Estimates, from a fitted model

FeSb2S has an ML-estimated lattice thermal conductivity of 2.69 W/(m K) at room temperature.